Values estimated by a neural network for materials that may not exist (not simulated directly):

When a-Se-Ga-La-S (40 at.% Ga, 16 at.% La and 3 at.% S, balance Se) is calculated with ML-r2SCAN+rVV10 (remark: a learned potential made the glass), the density is 5.33 g/cm³.

When amorphous Co61B22Fe17 is calculated with ML-DFT-r2SCAN (remark: a learned potential made the glass), the density is 8.10 g/cm³.

When a-Se-Te-Zn (26 at.% Te and 18 at.% Zn, balance Se) is calculated with ML-r2SCAN+rVV10 (remark: a learned potential made the glass), the density is 4.97 g/cm³.

We ran ML-r2SCAN+rVV10 on amorphous aluminum silicon boron titanium oxide (Si/(Al+Si+B+Ti) = 0.27, B/(Al+Si+B+Ti) = 0.27, Ti/(Al+Si+B+Ti) = 0.16) (remark: a learned potential made the glass) and found that its density is 2.56 g/cm³.

When amorphous Co-B-Fe alloy (28 at.% B and 16 at.% Fe, balance Co) is calculated with ML-DFT-r2SCAN (remark: a learned potential made the glass), the density is 7.93 g/cm³.

We ran ML-r2SCAN+rVV10 on a-W-In-Se-S (30 at.% In, 23 at.% Se and 7 at.% S, balance W) (remark: a learned potential made the glass) and found that its density is 9.93 g/cm³.

We ran ML-r2SCAN+rVV10 on amorphous Co69La31 oxynitride with 34% N (remark: a learned potential made the glass) and found that its density is 5.96 g/cm³.

We ran ML-r2SCAN+rVV10 on amorphous Fe69La23Al8 oxide (remark: a learned potential made the glass) and found that its density is 5.42 g/cm³.

We ran ML-r2SCAN+rVV10 on amorphous niobium silicon scandium oxide (Si/(Nb+Si+Sc) = 0.33, Sc/(Nb+Si+Sc) = 0.23) (remark: a learned potential made the glass) and found that its density is 3.63 g/cm³.

We ran ML-r2SCAN+rVV10 on amorphous germanium lanthanum titanium oxide (La/(Ge+La+Ti) = 0.24, Ti/(Ge+La+Ti) = 0.21) (remark: a learned potential made the glass) and found that its density is 4.75 g/cm³.

We ran ML-r2SCAN+rVV10 on amorphous titanium aluminum silicon oxide (Al/(Ti+Al+Si) = 0.27, Si/(Ti+Al+Si) = 0.25) (remark: a learned potential made the glass) and found that its density is 3.21 g/cm³.

We ran ML-r2SCAN+rVV10 on a-Te-Si-Ge (31 at.% Si and 17 at.% Ge, balance Te) (remark: a learned potential made the glass) and found that its density is 4.53 g/cm³.